{"compound": "Ru(0001) on top of WSi2(110)", "method": "ML-r2SCAN+rVV10", "remark": "this method failed a lab check", "work of separation [J/m²]": 5.19}
{"compound": "Ca2Fe2TaN5", "space_group": "P1", "system": "iron vacancy migration, ion charge: 2, path: the easiest", "method": "ML-HSE06 on a learned potential's paths", "migration barrier [eV]": 1.66}
{"compound": "zinc phosphorus trisulfide", "space_group": "C2/m", "system": "(100)-oriented surface", "method": "ML-r2SCAN", "ionization potential [eV]": 6.30}
{"compound": "SnTa2O6", "space_group": "P4", "method": "ML-r2SCAN+U", "shear modulus [GPa]": 72}
{"compound": "BaScTe2", "space_group": "R-3m", "method": "ML-r2SCAN+rVV10", "plasma frequency [eV]": 3.42}
{"compound": "ScUBiF", "space_group": "R-3m", "method": "ML-r2SCAN+rVV10", "shear modulus [GPa]": 31.2}
{"compound": "La3Ti gate on a-HfO2, interfacial oxygen 2 nm⁻²", "method": "ML-r2SCAN", "remark": "a learned potential made the glass; this method failed a lab check", "effective work function [eV]": 3.30}
{"compound": "fcc Ag(111)/orthorhombic Si2N2O(100) interface", "method": "ML-r2SCAN+rVV10 with HSE06 band edges", "remark": "this method failed a lab check", "electron barrier [eV]": 4.02}
{"compound": "CaCN2", "space_group": "I-42d", "system": "La on Ca's site", "method": "ML-r2SCAN with HSE06 band edges", "remark": "further charges may be stable", "transition level above valence band (0/-1) [eV]": 4.27}
{"compound": "Na2CdSnS4", "space_group": "I-4", "method": "ML-r2SCAN", "mean electron mass [electron masses]": 0.33}
{"compound": "Cu2HgSc2S5", "space_group": "C2221", "system": "neutral copper-site vacancy, Cu-rich growth conditions", "method": "ML-r2SCAN", "defect formation energy [eV]": 0.54}
{"compound": "BiPd5As4", "space_group": "C2/m", "method": "ML-r2SCAN", "plasma frequency [eV]": 3.98}
{"compound": "SrCa8Sb6", "space_group": "R-3", "method": "ML-r2SCAN+rVV10", "predicted band gap [eV]": 1.31}
{"compound": "potassium tetrabromoplatinate", "space_group": "P4/mmm", "method": "ML-r2SCAN+rVV10", "mean electron mass [electron masses]": 0.73}
{"compound": "bismuth", "space_group": "Cmce", "system": "dilute Zr impurity", "method": "ML-r2SCAN+rVV10", "heat of solution from its element [eV]": 0.13}
{"compound": "RuOs3O8", "space_group": "Immm", "system": "(301)-oriented surface", "method": "ML-r2SCAN", "work function [eV]": 5.25}
{"compound": "monolayer BiOCl contacted by WSi2(110)", "method": "ML-r2SCAN+rVV10 with HSE06 band edges", "remark": "this method failed a lab check", "electron barrier [eV]": -0.42}
{"compound": "LaOs2/diamond(111)", "method": "ML-r2SCAN with HSE06 band edges", "remark": "this method failed a lab check", "electron barrier [eV]": 3.96}
{"compound": "Nb12Zn3Al", "space_group": "Pmmm", "method": "ML-r2SCAN", "predicted band gap [eV]": 0.00}
{"compound": "KScSe4", "space_group": "P4/nbm", "system": "(212)-oriented surface", "method": "ML-r2SCAN+rVV10", "ionization potential [eV]": 4.30}
{"compound": "MoCuSb", "space_group": "Pnma", "method": "ML-r2SCAN", "plasma frequency [eV]": 2.73}
{"compound": "Os(0001) on top of AlF3(01−12)", "method": "ML-r2SCAN+rVV10 with HSE06 band edges", "electron barrier [eV]": 2.42}
{"compound": "silicon calcium hafnium oxynitride glass (Ca/(Si+Ca+Hf) = 0.24, Hf/(Si+Ca+Hf) = 0.14, N/(N+O) = 0.07)", "method": "ML-r2SCAN", "remark": "a learned potential made the glass", "static dielectric constant": 8.0}
{"compound": "BaZrIn2TeS7", "space_group": "R-3m", "method": "ML-r2SCAN+rVV10", "bulk modulus [GPa]": 43.7}